Estimated by a model fitted to DFT

| crystal | space group | system | method | result |
|---|---|---|---|---|
| rhombohedral LaAlO3 | - | pair made of Hf at the Al position and Ga at the O position (Hf(Al)–Ga(O)) | ML-HSE06 | binding energy (positive if they attract) (Ga_O(0) + Hf_Al(+1) → Ga_O–Hf_Al(+1)) 0.34 eV |
| bixbyite In2O3 | - | pair made of a N interstitial defect and Si at the O position (N(i)–Si(O)) | surrogate HSE06 | binding energy (positive if they attract) (Fermi level at the conduction band's bottom) 1.55 eV |
| alpha-quartz SiO2 | P3_221 | pair made of a missing O atom and Te at the O position (v(O)–Te(O)) | surrogate HSE06 | binding energy (positive if they attract) (Fermi level at mid-gap) 1.15 eV |
| wurtzite ZnO | P63mc | F on O's site next to Mn on Zn's site | ML-estimated HSE06 | binding energy (positive if they attract) (F_O(+1) + Mn_Zn(0) → F_O–Mn_Zn(+1)) 0.13 eV |
| 2H-WSe2 | P6_3/mmc | pair made of Sr at the W position and Nb at the W position (Sr(W)–Nb(W)) | ML-HSE06 | binding energy (positive if they attract) (Nb_W(-1) + Sr_W(-2) → Nb_W–Sr_W(-3)) -0.83 eV |
| alpha-GaN | - | pair made of an O interstitial defect and Br at the N position (O(i)–Br(N)) | ML-HSE06 | binding energy (positive if they attract) (Fermi level at mid-gap) 0.37 eV |
| cubic GaP | - | pair made of a missing P atom and As at the Ga position (v(P)–As(Ga)) | ML-estimated HSE06 | binding energy (positive if they attract) (As_Ga(+1) + v_P(-1) → As_Ga–v_P(0)) 1.71 eV |
| rutile GeO2 | P4_2/mnm | pair made of Zr at the Ge position and Sr at the Ge position (Zr(Ge)–Sr(Ge)) | surrogate HSE06 | binding energy (positive if they attract) (Sr_Ge(0) + Zr_Ge(0) → Sr_Ge–Zr_Ge(0)) 0.37 eV |
| InGaZnO4 | P2/m | Ca on Zn's site next to Mg on Ga's site, an ordered alloy | surrogate HSE06 | binding energy (positive if they attract) (Fermi level at the conduction band's bottom) -0.02 eV |
| monoclinic Ga2O3 | - | pair made of a missing Ga atom and Sc at the Ga position (v(Ga)–Sc(Ga)) | ML-estimated HSE06 | binding energy (positive if they attract) (Sc_Ga(0) + v_Ga(-3) → Sc_Ga–v_Ga(-3)) 0.17 eV |
| monoclinic ZrO2 | - | pair made of a N interstitial defect and a Cr interstitial defect (N(i)–Cr(i)) | ML-HSE06 | binding energy (positive if they attract) (Cr_i(-1) + N_i(-2) → Cr_i–N_i(-3)) 0.18 eV |
| HfZrO4 | Pc | Mn on Zr's site next to interstitial Fe, an ordered alloy | ML-predicted HSE06 | binding energy (positive if they attract) (between neutral defects) 2.94 eV |
| o-HfO2 | Pca2_1 | pair made of a missing O atom and Te at the O position (v(O)–Te(O)) | surrogate HSE06 | binding energy (positive if they attract) (between neutral defects) 0.91 eV |
| 4H-SiC | - | pair made of the C self-interstitial and Zn at the Si position (C(i)–Zn(Si)) | surrogate HSE06 | binding energy (positive if they attract) (between neutral defects) 4.09 eV |
| α-Al2O3 | - | pair made of the O self-interstitial and Cl at the O position (O(i)–Cl(O)) | ML-predicted HSE06 | binding energy (positive if they attract) (Cl_O(+1) + O_i(-2) → Cl_O–O_i(-1)) 1.58 eV |
| A-La2O3 | - | pair made of Zr at the La position and Nb at the La position (Zr(La)–Nb(La)) | ML-predicted HSE06 | binding energy (positive if they attract) (Fermi level at mid-gap) 0.28 eV |
| diamond (C) | - | pair made of a substitutional Zn dopant and a substitutional Sn dopant (Zn(C)–Sn(C)) | ML-HSE06 | binding energy (positive if they attract) (Fermi level at mid-gap) 2.93 eV |
| Si2N2O | Cmc21 | O on N's site next to Se on N's site | ML-estimated HSE06 | binding energy (positive if they attract) (Fermi level at mid-gap) -0.59 eV |
| rutile SnO2 | P42/mnm | C on O's site next to Mg on Sn's site | ML-predicted HSE06 | binding energy (positive if they attract) (C_O(+6) + Mg_Sn(-2) → C_O–Mg_Sn(+4)) 5.44 eV |
| 2H-MoS2 | - | pair made of a missing S atom and Ba at the Mo position (v(S)–Ba(Mo)) | ML-estimated HSE06 | binding energy (positive if they attract) (Ba_Mo(0) + v_S(0) → Ba_Mo–v_S(0)) 1.77 eV |
| zinc-blende GaAs | - | pair made of a Fe interstitial defect and Ta at the Ga position (Fe(i)–Ta(Ga)) | estimated HSE06 | binding energy (positive if they attract) (Ta_Ga(0) + Fe_i(0) → Ta_Ga–Fe_i(0)) 0.36 eV |
| 2H-WS2 | P6_3/mmc | pair made of Ta at the W position and Nb at the W position (Ta(W)–Nb(W)) | ML-estimated HSE06 | binding energy (positive if they attract) (Nb_W(-1) + Ta_W(-1) + h⁺ → Nb_W–Ta_W(-1)) -0.29 eV |
| wurtzite AlN | P63mc | Ta on Al's site next to Ti on Al's site | estimated HSE06 | binding energy (positive if they attract) (Fermi level at the valence band's top) -1.04 eV |
| diamond cubic Si | Fd-3m | pair made of a substitutional Sn dopant and a substitutional Ag dopant (Sn(Si)–Ag(Si)) | ML-estimated HSE06 | binding energy (positive if they attract) (Ag_Si(-1) + Sn_Si(0) → Ag_Si–Sn_Si(-1)) 0.31 eV |